These calculated values have been blurred a little, so none is exact.

Approximate HSE06 with spin–orbit coupling hole barrier from the first layer into the second for GaN/Al0.9375Ga0.0625N on GaN(0001) (remark: this method failed a lab check: barrier for holes): 0.47 eV.
Note that the approximate HSE06 with spin–orbit coupling hole barrier from the first layer into the second for an In0.25Al0.375Ga0.375Sb/In0.6875Ga0.3125As0.4375Sb0.5625 heterostructure on GaSb(001) is about 0.03 eV.
In approximate HSE06 with spin–orbit coupling, the hole barrier from the first layer into the second associated with a germanium/HgxZn1−xSe (x = 0.0625) heterostructure on GaAs(110) is about 1.3 eV.
The table lists the approximate dielectric-dependent hybrid with spin–orbit coupling hole barrier from the first layer into the second for a SrSnxTi1−xO3 (x = 0.25)/La0.5Bi0.5Ga0.75Sc0.25O3 heterostructure on NdGaO3(001) as about -0.85 eV.
We consider a ZnS0.25Se0.0625Te0.6875/HgxCd1−xS (x = 0.6875) heterostructure on InP(110), for which the approximate HSE06 with spin–orbit coupling hole barrier from the first layer into the second is about 0.66 eV.
If approximate HSE06 with spin–orbit coupling is used for an AlxGa1−xN (x = 0.5625)/AlxGa1−xN (x = 0.375) heterostructure on GaN(0001) (remark: this method failed a lab check: barrier for holes), the resulting hole barrier from the first layer into the second is about 0.2 eV.
The table lists the approximate dielectric-dependent hybrid with spin–orbit coupling hole barrier from the first layer into the second for a Sr0.5Ca0.5Hf0.5Sn0.5O3/calcium stannate heterostructure on Sr0.5Ca0.5Hf0.5Sn0.5O3(001) as -0.01 eV.
The predicted hole barrier from the first layer into the second for an Al0.25Ga0.75As0.625P0.375/AlxGa1−xAs (x = 0.25) heterostructure on GaAs(001), using approximate HSE06 with spin–orbit coupling, is about -0.2 eV.
Density functional theory with approximate HSE06 with spin–orbit coupling puts the hole barrier from the first layer into the second for In0.375Al0.3125Ga0.3125As/In0.6875Al0.3125As0.6875P0.3125 on InP(001) at about 0.12 eV.
[approximate HSE06 with spin–orbit coupling] The hole barrier from the first layer into the second for an In0.3125Al0.6875As0.875P0.125/ZnxMg1−xSe (x = 0.1875) heterostructure on MgS0.5Se0.5(110) is 1.3 eV.
Applied to an YScxIn1−xO3 (x = 0.75)/lanthanum scandate heterostructure on KTaO3(001), approximate dielectric-dependent hybrid with spin–orbit coupling gives the hole barrier from the first layer into the second as about -0.1 eV.
Next is a lead hafnate/KTaxNb1−xO3 (x = 0.25) heterostructure on PbHfO3(001), where approximate dielectric-dependent hybrid with spin–orbit coupling puts the hole barrier from the first layer into the second at about 0.44 eV.
For an YLuO3/potassium niobate heterostructure on KNb0.75Sb0.25O3(001), we find the approximate dielectric-dependent hybrid with spin–orbit coupling hole barrier from the first layer into the second to be about 0.18 eV.
Based on approximate dielectric-dependent hybrid with spin–orbit coupling, the hole barrier from the first layer into the second for CaZrO3/LaAl0.25Sc0.75O3 on BaTiO3(001) is estimated at -0.53 eV.
Checked the approximate HSE06 with spin–orbit coupling hole barrier from the first layer into the second for an aluminum nitride/In0.0625Al0.6875Ga0.25N heterostructure on AlN(0001) (remark: this method failed a lab check: barrier for holes) and got about -0.72 eV.
The predicted hole barrier from the first layer into the second for an YxBi1−xScO3 (x = 0.5)/potassium niobate heterostructure on SrTiO3(001), using approximate dielectric-dependent hybrid with spin–orbit coupling, is 1.3 eV.
